Machine-learning estimates, not calculations

When trigonal MgAl2C2(10-11)/rhombohedral RbNdS2(10-11) is calculated with ML-predicted r2SCAN+rVV10, the interface separation energy is 0.48 J/m^2.
When hexagonal Zr(10-10)/orthorhombic Ba2ZnSb2(010) is calculated with ML-predicted r2SCAN+rVV10 (remark: this method failed a lab check: work of separation), the interface separation energy is 1.51 J/m^2.
When rhombohedral PdCoO2(0001)/orthorhombic Co2Si(001) is calculated with ML-predicted r2SCAN+rVV10, the interface separation energy is 4.93 J/m^2.
When cubic YIr2(111)/cubic TaN(100) is calculated with ML-predicted r2SCAN+rVV10, the interface separation energy is 2.63 J/m^2.
When cubic MgS(100)/orthorhombic BiInO3(100) is calculated with ML-predicted r2SCAN+rVV10, the interface separation energy is 0.86 J/m^2.
When tetragonal Pd4Se(100)/fcc Cu(111) is calculated with ML-predicted r2SCAN+rVV10, the interface separation energy is 3.36 J/m^2.
We ran ML-predicted r2SCAN+rVV10 on rhombohedral Y2C(0001)/cubic CoSi2(111) and found that its interface separation energy is 3.81 J/m^2.
We ran ML-predicted r2SCAN+rVV10 on P63/mmc Hf(10-11) on Cmcm InPO4(112) (remark: this method failed a lab check: work of separation) and found that its interface separation energy is 2.96 J/m^2.
When cubic PtSn2(110)/D022 NbGa3(001) is calculated with ML-predicted r2SCAN+rVV10, the interface separation energy is 1.91 J/m^2.
When Fm-3m Fe3Al(110) on P63/mmc Mg(0001) is calculated with ML-predicted r2SCAN+rVV10, the interface separation energy is 2.13 J/m^2.
We ran ML-predicted r2SCAN+rVV10 on orthorhombic Bi2SiO5(110)/cubic NaCl(100) and found that its interface separation energy is 0.23 J/m^2.
When Pm-3m TlBr(110) on Pnma NdRhO3(001) is calculated with ML-predicted r2SCAN+rVV10, the interface separation energy is 1.04 J/m^2.
We ran ML-predicted r2SCAN+rVV10 on Cmcm YGe3(001) on Fm-3m Mg2Sn(110) (remark: this method failed a lab check: work of separation) and found that its interface separation energy is 1.18 J/m^2.
We ran ML-predicted r2SCAN+rVV10 on P41212 TeO2(101) on Fm-3m RbCl(100) and found that its interface separation energy is 0.41 J/m^2.
When orthorhombic SrNbO3(010)/tetragonal Hf3Te2(001) is calculated with ML-predicted r2SCAN+rVV10, the interface separation energy is 0.86 J/m^2.
When P63/mmc ZrNi3(10-10) on Immm Ti3B4(001) is calculated with ML-predicted r2SCAN+rVV10, the interface separation energy is 4.15 J/m^2.
When orthorhombic Ti9Se2(010)/cubic TiRu(110) is calculated with ML-predicted r2SCAN+rVV10, the interface separation energy is 3.15 J/m^2.
When hexagonal Be(10-10)/MAX-phase Zr2InN(0001) is calculated with ML-predicted r2SCAN+rVV10, the interface separation energy is 4 J/m^2.
We ran ML-predicted r2SCAN+rVV10 on γ′-Cu3Al(001)/hexagonal TiB2(10-11) and found that its interface separation energy is 3.28 J/m^2.
We ran ML-predicted r2SCAN+rVV10 on tetragonal TiAlN2(001) [rock salt (100)]/C-type Dy2O3(110) (remark: this method failed a lab check: work of separation) and found that its interface separation energy is 1.98 J/m^2.
We ran ML-predicted r2SCAN+rVV10 on A15 Nb3Au(111)/monoclinic Ba2Bi2O5(100) (remark: this method failed a lab check: work of separation) and found that its interface separation energy is 1.91 J/m^2.
When rutile IrO2(101)/rutile RuO2(100) is calculated with ML-predicted r2SCAN+rVV10, the interface separation energy is 3.18 J/m^2.
We ran ML-predicted r2SCAN+rVV10 on hexagonal ZrB2(0001)/orthorhombic YGe(001) and found that its interface separation energy is 3.04 J/m^2.
We ran ML-predicted r2SCAN+rVV10 on I4/mcm Ta2B(211) on Pm-3m SrMg(100) and found that its interface separation energy is 2.46 J/m^2.